Machine-learning estimates, not calculations

monoclinic HfO2 in P21/c, Si on Hf's site next to Te on O's site by estimated HSE06 hybrid DFT (remark: shallow levels aren't counted) => transition level (2+/0) below Ec 3.57 eV